Formula  Space group  Functional  rms Fermi velocity ⟨v_F²⟩^(1/2) [×10⁵ m/s]
Al4Au2Cr2In3Sc  P3m1, trigonal  ML-r2SCAN meta-GGA  5.0
YFePtP2  I-4m2  ML-r2SCAN meta-GGA  3.4
BeCoNi2Zn  P4/mmm, tetragonal  ML-r2SCAN meta-GGA  3.8
AgMg4Ni3  R-3m, rhombohedral  ML-r2SCAN meta-GGA  7.1
La2WC2  P4/mmm  ML-r2SCAN meta-GGA  3.6
Ti2Zn9Si20Mo2Pt3  Pm  ML-r2SCAN meta-GGA  4.6
NbRu2ScY  I-4m2, tetragonal  ML-r2SCAN meta-GGA  4.0
Ca4Bi2Pd7Rh3Au3  P4/nmm  ML-r2SCAN meta-GGA  3.8
MoRh2Cu  Pmmn  ML-r2SCAN meta-GGA  4.0
CaMg5Si3  Cmcm, orthorhombic  ML-r2SCAN meta-GGA  2.7
Ba2Ir15La4Ti15  P1, triclinic  ML-r2SCAN meta-GGA  2.0
Fr3Co2Br8  R-3m  ML-r2SCAN+U+rVV10  0.9
Mn2Pt9Ti  P4/mmm, tetragonal  ML-r2SCAN meta-GGA  3.9
In3S8Se3TeY9  Pmmn, orthorhombic  ML-r2SCAN meta-GGA  5.8
Ga4InRh5  P4/mmm, tetragonal  ML-r2SCAN meta-GGA  6.6
Fe8Ta4Y  I4/mmm, tetragonal  ML-r2SCAN meta-GGA  2.6
TaVW14  Cmmm, orthorhombic  ML-r2SCAN meta-GGA  8
AgAu2KPt2  Cmmm, orthorhombic  ML-r2SCAN meta-GGA  6.8
InIr5Mg4  P4/mmm, tetragonal  ML-r2SCAN meta-GGA  9
Lu3Pt6Si2  Im-3m, cubic  ML-r2SCAN meta-GGA  4.1
Ba2InMg  Cmcm, orthorhombic  ML-r2SCAN meta-GGA  3.5
AsCoCr2Sc  P4/mmm, tetragonal  ML-r2SCAN meta-GGA  2.9
Ti4Zr3  I4/mmm, tetragonal  ML-r2SCAN meta-GGA  2.7
Ta6Ga2Sb3C2  Pmc21  ML-r2SCAN meta-GGA  4.4
RhCu2Fe6  C2/m  ML-r2SCAN meta-GGA  4.7
Cu4IrZr5  P4/mmm, tetragonal  ML-r2SCAN meta-GGA  3.6
Ca3Rh  Cmcm, orthorhombic  ML-r2SCAN+rVV10  4.6
Ge3Mg5Sr  Cmcm, orthorhombic  ML-r2SCAN meta-GGA  2.8
ScNiIrSn  F-43m  ML-r2SCAN meta-GGA  3.4
ZrAu3  Pmmn  ML-r2SCAN meta-GGA  5.4
Ga2MgPd4Y  P4/mmm, tetragonal  ML-r2SCAN meta-GGA  7.2
BaBi6Ca  Amm2, orthorhombic  ML-r2SCAN meta-GGA  7.4